# Values estimated by a neural network for known or invented materials (not simulated directly)

At the ML-r2SCAN with HSE06 band edges level, LaPb₃ on GaN(0001) (remark: this method failed a lab check) shows an electron barrier height of 0.98 eV.

According to ML-r2SCAN with HSE06 band edges, ScPt on diamond(111) (remark: this method failed a lab check) has an electron barrier height of 4.21 eV.

At the ML-r2SCAN with HSE06 band edges level, Ti₅Sn₃ on InAlAs₂(110) (remark: this method failed a lab check) shows an electron barrier height of 0.41 eV.

According to ML-r2SCAN with HSE06 band edges, Rh₂Si on GaN(0001) (remark: this method failed a lab check) has an electron barrier height of 1.22 eV.